A fitted model's guesses (not calculations):

1. ZrIr on amorphous Al2O3: ML-r2SCAN (remark: a learned potential made the glass; this method failed a lab check) effective workfunction Φ$_{eff}$ 3.8 eV
2. V3Sn on 4H-SiC(0001): ML-r2SCAN areal energy density of the interface 1.6 J/m2
3. TiPt$_{2}$S$_{2}$O$_{4}$ (P6$_{3}$/mmc, no. 194), T = 300 K: ML-r²SCAN+U lattice thermal conductivity without isotope scattering 25 W/(m K)
4. ML WSi$_{2}$N$_{4}$ supported on W(111): ML-r²SCAN+rVV10 with HSE06 band edges (remark: this method failed a lab check) electron injection barrier 0.4 eV